Formula, Space group, Method, Ideal solar cell efficiency for a 0.5 μm thick absorber with direct absorption only [%]
AlSiTe3, P-31m, ML-r2SCAN+rVV10 shifted to the HSE06 gap, 16.5
Tb3O4F, R-3m, ML-r2SCAN shifted to the HSE06 gap, 0.0
Rb2ZnS2, Ibam, ML-r2SCAN shifted to the HSE06 gap, 0.1
Cs3PuF7, "Cm, monoclinic", ML-r2SCAN shifted to the HSE06 gap, 0.1
WO(PO4), "C2/c, monoclinic", ML-r2SCAN+U shifted to the HSE06 gap, 17.1
Rb3Sr2AmO6, "C2/m, monoclinic", ML-r2SCAN shifted to the HSE06 gap, 3.0
C18H26N4O10Se2, "P-1, triclinic", ML-r2SCAN+rVV10 shifted to the HSE06 gap, 0.3
TlZn2HgPd2F10, "Imma, orthorhombic", ML-r2SCAN+U shifted to the HSE06 gap, 9.3
RbK(VO3)2, "C2/c, monoclinic", ML-r2SCAN shifted to the HSE06 gap, 0.0
Na2CeO3, C2/m, ML-r2SCAN shifted to the HSE06 gap, 0.0
Li3GeSe3, "R-3, rhombohedral", ML-r2SCAN+rVV10 shifted to the HSE06 gap, 5.8
RbBaGeBr2F3, "P-1, triclinic", ML-r2SCAN+rVV10 shifted to the HSE06 gap, 0.0